Neural-network predictions for possibly hypothetical materials.

Crystal  Space group  Functional  Result
Ru6ZnGa5  Cmmm  ML-r²SCAN  plasma frequency 6.10 eV
In<sub>3</sub>Te<sub>4</sub>  P-43m, cubic  ML-r2SCAN+rVV10  plasma frequency 3.00 eV
Zr<sub>3</sub>V<sub>2</sub>Zn<sub>3</sub>Cu<sub>3</sub>Sn<sub>6</sub>  P4mm, tetragonal  ML-r²SCAN  plasma frequency 2.44 eV
Sr<sub>6</sub>La<sub>3</sub>Ga<sub>2</sub>Rh<sub>17</sub>  Cmm2, orthorhombic  ML-r²SCAN  plasma frequency 2.37 eV
Y5Ta8S20  Cmmm  ML-r²SCAN  plasma energy in r2SCAN 1.34 eV
Zr<sub>3</sub>Ni<sub>3</sub>Sb<sub>4</sub>P<sub>2</sub>  Pmmn, orthorhombic  ML-r2SCAN, from the Fermi surface  mean plasma frequency 2.98 eV
Hf<sub>4</sub>Nb<sub>2</sub>TeSe  Pmm2, orthorhombic  ML-r²SCAN  plasma frequency 2.99 eV
ZrFe<sub>4</sub>Sb<sub>2</sub>  P4<sub>2</sub>/mnm, tetragonal  ML-r²SCAN  plasma frequency 2.95 eV
Hf<sub>5</sub>NiSn<sub>3</sub>  C222<sub>1</sub>, orthorhombic  ML-r²SCAN  plasma frequency 2.77 eV
La<sub>3</sub>Cr<sub>4</sub>Ho<sub>2</sub>  C2/m, monoclinic  ML-r²SCAN  plasma frequency 1.75 eV
Ca<sub>2</sub>Pt<sub>4</sub>Zn<sub>3</sub>  Cmce, orthorhombic  ML-r²SCAN  plasma frequency 3.50 eV
Y<sub>4</sub>GeFeS<sub>2</sub>  P2/m, monoclinic  ML-r²SCAN  plasma frequency 2.05 eV